Crystal & Space group & Theory & Resistivity at 300 K [μΩ cm] \\
\hline
Sr6Ca3Si10 & P-3m1, trigonal & ML-r2SCAN & 119 \\
Mo4Fe2N & Fd-3m, cubic & ML-r2SCAN & 89 \\
Ca2Pb3 & P4/mbm & ML-PBEsol + SOC & 48 \\
Ag3Sn & Pmm2 & ML-r2SCAN & 9 \\
CrRh5Zn2 & Pm, monoclinic & ML-r2SCAN & 40 \\
La2InB2 & P-6m2, hexagonal & ML-r2SCAN & 75 \\
Sr14TiSi7Ge15 & P-1 & ML-r2SCAN & 145 \\
DyTi3 & R-3m, rhombohedral & ML-r2SCAN & 126 \\